Machine-learning estimates, not calculations

estimated HSE06 gives the Cᵢ-Coᵢ associate in 2H-WSe₂ (remark: shallow levels aren't counted) a transition level above valence band (+1/0) of 0.95 eV.
ML-estimated HSE06 gives N on O's site next to Sc on Hf's site in monoclinic HfO2 (P21/c) a binding energy (positive if they attract) (N_O(+4) + Sc_Hf(-1) → N_O–Sc_Hf(+3)) of 1.47 eV.
ML-estimated HSE06 gives the Ga_{P}-Hᵢ associate in cubic InP (F4̄3m) (remark: shallow levels aren't counted) a transition level above valence band (+1/0) of 0.55 eV.
ML-r2SCAN gives Br migration by the interstitial mechanism in CaF2 (Fm-3m) (fluorite-type, charge -1) a migration barrier of 0.88 eV.